Estimates, from a fitted model

Columns: ML-estimated stiffness coefficient C12 [GPa]; ML-estimated formation enthalpy per atom [eV/atom]; ML-estimated Debye temperature [kelvin]; ML-estimated thermal conductivity [W/m·K]
Cd2Sn, 36.7 -0.01 180 37.8
Mo5GeP2, 173 -0.41 440 13.6
Na3TlF6, 27.8 -2.6 290 2.08
BaMg0.79P0.21O3, 67 -2.8 390 1.85
Ar0.9Zr0.1, 3.93 -0.51 120 3.30
Mo0.95Fe0.05, 162 0.01 450 83
ErNbO4, 79 -3.5 430 2.92
Y2MnF8, 66 -4.0 410 2.16